Estimates from a network trained on simulations.

According to ML-r²SCAN, Sr2Fe15Al2 (space group R-3m) has a bulk modulus K of 99 GPa. According to ML-r2SCAN+rVV10, ScInB (space group F-43m) has a formation energy per atom of -0.32 eV/atom. According to an ML model of a dielectric-dependent hybrid + spin-orbit coupling, the PbTiO3/LaAlO3 heterojunction, strained to Ba0.5Pb0.5TiO3 (001) (remark: this method failed a lab check) has a VBO (PbTiO3 relative to LaAlO3) of 1.04 eV. At the ML-HSE06 + spin-orbit coupling level, the GaP0.1875Sb0.8125/Al0.4375Ga0.5625As0.25Sb0.75 heterojunction, strained to InP (001) (remark: this method failed a lab check) shows a CBO (Al0.4375Ga0.5625As0.25Sb0.75 relative to GaP0.1875Sb0.8125) of 0.19 eV. According to ML-r2SCAN and HSE06, As3 O9 Y1 (space group Cc, no. 9) has an optical permittivity ε_opt of 2.64. At the ML-r2SCAN+rVV10 level, the (10-11) As1 Te3 Tl3 surface (space group R3m, no. 160) shows an E_surf of 0.30 J/m^2. According to ML-r²SCAN, amorphous CaZrMgSc (atomic ratio Ca:Zr:Mg:Sc = 57:32:6:5) (remark: a learned potential made the glass) has a formation energy E_f of 0.19 eV/atom. According to ML-r²SCAN, the (10-14) sodium metaphosphate surface (space group R-3c, no. 167) (from the bulk band edges) has an IP of 7.80 eV. According to ML-r2SCAN+rVV10 with HSE06 band edges, La(111) on top of Al2O3(100) (β-gallia type) has an electron barrier height of 1.47 eV. At the ML model of a dielectric-dependent hybrid + spin-orbit coupling level, the β-Al0.75Ga1.25O3/β-Al0.75In0.25GaO3 heterojunction, strained to β-Al0.25In0.25Ga1.5O3 (010) (remark: this method failed a lab check) shows a VBO (β-Al0.75Ga1.25O3 relative to β-Al0.75In0.25GaO3) of 0.02 eV. At the ML-r²SCAN level, ordered Si1.5Sn1.5N4 (space group R3, no. 146) shows a predicted band-gap energy of 2.32 eV. According to ML-HSE06, F replacing O in lanthanum niobate (space group C2/c, no. 15) (remark: further charges may be stable) has a (1+/0) CTL above the VBM of 4.21 eV. At the ML-r2SCAN+rVV10 level, Ni(001) on BaO(001) (rock salt structure) (remark: this method failed a lab check) shows a W_sep of 1.18 J/m^2. According to ML-r²SCAN, a neutral S-site vacancy in Hf1 Pb2 S6 (space group P42/mnm, no. 136) (S-rich) has a formation energy E_f of 0.47 eV. At the ML-HSE06 level, Zr replacing Sc in scandium(III) selenide (space group Fddd, no. 70) (remark: further charges may be stable) shows a (1+/0) CTL above the VBM of 1.41 eV. According to ML-r2SCAN+rVV10, the (011) rubidium cadmium bromide surface (space group Pnma, no. 62) (from the bulk band edges) has an IP of 6.89 eV. At the ML-HSE06 + spin-orbit coupling level, CdS0.375Se0.625/In0.5Al0.5As on GaAs(001) (remark: this method failed a lab check) shows a CBO (In0.5Al0.5As relative to CdS0.375Se0.625) of 0.79 eV. At the ML-r²SCAN level, As5 Fe1 Ge4 Mo3 Ta2 (space group P4/mmm, no. 123) shows a predicted band-gap energy of 0.00 eV. According to ML-r²SCAN, the (01-13) Ge2 In2 La1 surface (space group P-3m1, no. 164) has an E_surf of 0.56 J/m^2. According to ML-r²SCAN, amorphous Hf–Sc–Zr–Al–O (13.3 at.% Hf, 8.6 at.% Sc, 7.5 at.% Zr, 6.5 at.% Al and 64.2 at.% O) (remark: a learned potential made the glass) has a static dielectric constant of 18.8. According to ML-r2SCAN+rVV10, amorphous AgSeS (atomic ratio Ag:Se:S = 14:49:37) (remark: a learned potential made the glass) has a modulus of elasticity of 18.9 GPa. At the ML-r²SCAN level, a LaB6/Si(001) stack, with As segregation shows an interfacial energy γ of 1.38 J/m^2. At the ML-r2SCAN+U level, Ag2NiMnO4 (space group P2/m) (at 300 K) shows a kL (no isotope scattering) of 23.4 W/mK. At the ML-DD-RSH-CAM level, Mg replacing In in Ag2 Ga1 In1 Te4 (space group I-4, no. 82) (remark: further charges may be stable) shows a (0/1-) CTL above the VBM of 0.02 eV. At the ML-HSE06 level, the (010) surface of Sr3CaGe2 (space group Ibam) (from the bulk band edges) shows an IP of 2.41 eV. According to ML-r2SCAN+rVV10, ML Sb2Te3 contacted by Ga(010) has an unrelaxed work of separation W_sep of 0.78 J/m^2. At the ML-r2SCAN+rVV10 with HSE06 band edges level, the LuIr2(100)/Ba3W2O9(01-12) interface (remark: this method failed a lab check) shows an electron barrier height of 0.96 eV. According to ML-r²SCAN, the dilute limit of Fe doping in iridium (space group Fm-3m, no. 225) has an enthalpy of solution from the pure element of -0.38 eV. At the ML-r2SCAN+rVV10 with HSE06 band edges level, Ni replacing In in Hg1 In4 P4 S1 (space group R3m, no. 160) (remark: further charges may be stable) shows a (1+/0) CTL above the VBM of 0.15 eV. According to ML-r2SCAN+rVV10 with HSE06 band edges, a film of Lu2O3(110) on BaSnO3(110) has a VBO (Lu2O3 relative to BaSnO3) of 0.64 eV. According to ML-r2SCAN+rVV10 with HSE06 band edges, a film of CdP2(100) on hexagonal MoTe2(0001) has a VBO (CdP2 relative to MoTe2) of 0.24 eV. According to ML-r2SCAN+rVV10, Rb6 S25 Ta4 (space group C2/c, no. 15) (temperature: 300) has an isotopically pure average lattice thermal conductivity at 300 K (r2SCAN, BTE) of 0.50 W/mK.